Learned estimates of DFT results for materials that may not exist (not first-principles results)

- face-centered cubic gold, dilute solid solution of antimony: ML-DFT (r2SCAN) solution energy E$_{sol}$ (elemental solute reference) 0.60 eV
- GaN/Si$_{0.6}$Mg$_{0.4}$O$_{1.6}$ interface: ML-r2SCAN with hybrid band edges (remark: a learned potential made the glass; this method failed a lab check) conduction-edge offset (Si$_{0.6}$Mg$_{0.4}$O$_{1.6}$ relative to GaN) 3.32 eV
- ULa2Cs2S6 in C2/m: ML-r2SCAN+rVV10 formation enthalpy -2.08 eV per atom
- PdPt$_5$Se$_{12}$ in C2/m: ML-hybrid DFT (HSE06) predicted VBM–CBM gap 0.16 eV
- BaMgAg$_2$ in R$\bar{3}$m: ML-DFT (r2SCAN) formation enthalpy -0.19 eV per atom
- SrCaCoO$_3$ in P2: ML-DFT (r2SCAN) formation enthalpy -2.42 eV per atom
- TlBaTaSe$_4$ in P2$_1$/m, interstitial Se (Se$_{\mathrm{i}}$) diffusion, path: the easiest: ML-HSE06 on a learned potential's paths migration barrier 0.45 eV
- single-layer GaTe/HfTe$_2$ interface: ML-r2SCAN+rVV10 unrelaxed W$_{sep}$ 0.23 J/m2
- K3Ta2AsS11 in Cc, As and Ta on each other's sites, charge: 0: ML-r2SCAN+rVV10 energy required to interchange two atoms on nearby lattice sites 1.56 eV
- Sc4Bi2TeO in P2/m: ML-r2SCAN+rVV10 bulk modulus K 79 GPa
- Nb$_3$Sn(100) (Pm$\bar{3}$n)/ZnSe(100) (F$\bar{4}$3m) contact: ML-r2SCAN+rVV10 with HSE06 band edges (remark: this method failed a lab check) electron barrier height 1.15 eV
- NiPdSn in P21/m: ML-DFT (r2SCAN) bulk modulus K 148 GPa
- Y$_2$C(10$\bar{1}$4) (R$\bar{3}$m) deposited on Sc$_2$O$_2$S(0001) (P6$_3$/mmc): ML-r2SCAN+rVV10 (remark: this method failed a lab check) work of separation 1.37 J/m2
- WNi$_4$–AlGaSb$_2$(110) interface: ML-r2SCAN with HSE06 band edges (remark: this method failed a lab check) electron barrier height 0.43 eV
- a-AlGeSiO$_x$N$_y$ (Al:Ge:Si = 65:19:16, O:N = 50:50): ML-r2SCAN+rVV10 (remark: a learned potential made the glass) mass density 3.48 g/cc
- Mo2SeS3 in P-6m2, interstitial Zn, in the growth that favours it most: ML-r2SCAN+rVV10 with HSE06 band edges (remark: further charges may be stable) formation energy with the Fermi level at midgap 2.30 eV
- Y7TmO12 in C2/c, Tm and Y on each other's sites, charge: 0: ML-DFT (r2SCAN) energy required to interchange two atoms on nearby lattice sites 0.00 eV
- AcMoO$_4$Br in C2/m: ML-hybrid DFT (HSE06) predicted VBM–CBM gap 3.17 eV
- niobium oxytrifluoride in P2$_1$2$_1$2$_1$: ML-r2SCAN+U hole mass 5.4 m_e
- a-SiMgTiO$_x$N$_y$ (Si:Mg:Ti = 49:42:9, O:N = 75:25): ML-hybrid DFT (HSE06) (remark: a learned potential made the glass) predicted gap with tail states 3.58 eV
- La$_3$Pb$_2$O in P31m, (0001) surface plane: ML-r2SCAN+rVV10 work function 2.91 eV
- a-As$_8$Ge$_{62}$Se$_{24}$Te$_6$: ML-DFT (r2SCAN) (remark: a learned potential made the glass) static relative permittivity ε$_r$ 22.8
- a-Ti$_{0.42}$Al$_{0.37}$Hf$_{0.21}$O$_{1.815}$: ML-DFT (r2SCAN) (remark: a learned potential made the glass) static relative permittivity ε$_r$ 18.1
- InRuO3 in P21/c: ML-r2SCAN+rVV10 bulk modulus K 212 GPa